Machine-learning estimates, not calculations

[ML-estimated DFT-HSE06] o-hafnium oxide (Pca21, orthorhombic), Li_i–Si_Hf: binding energy (positive if they attract) (Si_Hf(0) + Li_i(+1) → Si_Hf–Li_i(+1)) = 0.9 eV